To the reader: each result here is what a machine-learned model estimates the named functional would give, not a calculation or measurement. Some random noise has been added.

For the binding energy for neutral defects (> 0 is attractive) of a Crᵢ-Nᵢ pair in CuAu-I ordered In₀.₅Ga₀.₅As (ordered arrangement of the alloy atoms), ML-HSE06 yields 3.0 eV.
The ML-HSE06 complex binding energy for neutral defects (isolated defects minus complex) for the Ru(Mo)–Fe(i) center in 2H-moly disulfide (P63/mmc, No. 194) is about 0.75 eV.
If you need the interstitial trapping energy for the Fe_i defect bound to the vacancy-dopant cluster PV in diamond cubic elemental silicon (Fd-3m) (remark: all defects neutral), ML-HSE06 gives 4.1 eV.
The ML-HSE06 value of the pair binding energy (> 0 is attractive) for neutral defects for the zirconium-iron pair (Zr(i)–Fe(i)) in elemental silicon (Si) is 1.4 eV.
The ML-r²SCAN prediction for the relaxed work of separation (cost per unit area of detaching the film, with the impurity on the more favourable face) of the Ir(111)/rutile-type RuO2(101) interface after the addition of 10.3 atoms/nm² of N (remark: not checked against measurements) is 0.88 J/m2.
For the work of separation (relaxed separated slabs minus the joined interface, per unit area, with the impurity on its preferred side) of the Nb(110)-on-orthorhombic perovskite-type LaScO3(010) interface carrying F impurities at 4.6e14 cm⁻² (remark: this method failed a lab check: a work of adhesion's change between two substrates), ML-r²SCAN+rVV10 yields about 2.2 J/m2.
The ML-HSE06 result for the pair binding energy (neutral pair from neutral constituents, > 0 is attractive) of Cu at an interstitial site neighboring F at an interstitial site in ferroelectric orthorhombic HfO₂ is 4.0 eV.
The ML-r²SCAN prediction for the solute segregation energy (energy with the dopant at its preferred interface site less that with it in the semiconductor) of an extra B atom between lattice sites sitting between the ScNiGa2 (relaxed from COD 1522446) film and the Si(100) surface (remark: an idealized interface) is -4.0 eV.
